At the ML-r2SCAN level, tetragonal Ti2CoIr7Pt56 (#139) (remark: without LO-TO splitting) shows a maximum zone-center phonon frequency (no LO-TO splitting) of 228 cm⁻¹.
At the ML-r2SCAN level, InY3N4 (P-43m) (remark: without LO-TO splitting) shows a maximum zone-center phonon frequency (no LO-TO splitting) of 564 cm⁻¹.
According to ML-r2SCAN, monoclinic B2P2O7F2 (#5) (remark: without LO-TO splitting) has a maximum zone-center phonon frequency (no LO-TO splitting) of 1277 cm⁻¹.
According to ML-r²SCAN+rVV10, tetragonal Ga5Hg2Te4Se5 (#91) (remark: without LO-TO splitting) has a maximum zone-center phonon frequency (no LO-TO splitting) of 262 cm⁻¹.